ML-r2SCAN gives a ThIn2(100) slab (space group I4_1/amd) an electron work function of 3.86 eV.
ML-r2SCAN gives a HfFe8Si4(011) slab (space group Immm) an electron work function of 4.30 eV.
ML-r2SCAN predicts that a HoAg2Ge2(001) slab (space group I4/mmm) has an electron work function of 3.97 eV.
ML-r2SCAN predicts that a U2V2S3(201) slab (space group C2/m) has an electron work function of 3.27 eV.
ML-r²SCAN+rVV10 gives a Dy2CdGe2(211) slab (space group P4/mbm) an electron work function of 3.83 eV.
ML-r2SCAN gives the (111) surface of MnPt5Sr (space group P4/mmm) an electron work function of 3.83 eV.
ML-r²SCAN+rVV10 gives a CaAg6Ge2(112) slab (space group P4/mmm) an electron work function of 4.33 eV.
ML-r2SCAN predicts that a Nb5Al13(010) slab (space group Cmmm) has an electron work function of 4.18 eV.